Machine-learning estimates, not calculations

| compound | symmetry | system | functional | result |
|---|---|---|---|---|
| TiC | Fm-3m | substitutional Ru on the C sublattice diffusing with a C vacancy, rock-salt | estimated r2SCAN | migration barrier 4.82 eV |
| zircon, ZrSiO4 | - | substitutional Cl on the O sublattice diffusing with a O vacancy [+1] | ML-r2SCAN | migration barrier 4.2 eV |
| CaF2 | Fm-3m | +4 state of Zr_int, fluorite-type | ML-estimated r2SCAN | migration enthalpy 2.62 eV |
| SiGe | F-43m | +3 state of interstitial Al atoms, ordered zinc-blende | estimated r2SCAN | kinetic barrier to long-range diffusion 0.88 eV |
| Al2O3 | R-3c | Ag_int with charge 0, corundum | estimated r2SCAN | diffusion barrier 1.36 eV |
| GeO2 | - | interstitially diffusing Cr with charge +1, α-quartz | ML-r2SCAN | energy barrier for diffusion (excluding formation) 0.37 eV |
| GaN | P63mc | interstitial Ti carrying total charge +4, wurtzite | ML-predicted r2SCAN | kinetic barrier to long-range diffusion 1.72 eV |
| litharge-type SnO | - | Mg(i) [+2] | ML-estimated r2SCAN | migration barrier 0.66 eV |
| BeO | - | Ta_Be bound to a nearest-neighbour Be vacancy in charge state +1, wurtzite | ML-predicted r2SCAN | hopping barrier for long-range diffusion 2.61 eV |
| 3C-SiC | - | H on Si moving with a neighbouring V_Si [-2] | ML-HSE06 | migration barrier 4.67 eV |
| polar orthorhombic HfO2 | - | mobile interstitial Ag in the +2 charge state | estimated r2SCAN | migration barrier 1.66 eV |
| ZnO | - | interstitially diffusing C, q = -2, wurtzite | surrogate HSE06 | migration barrier 1.63 eV |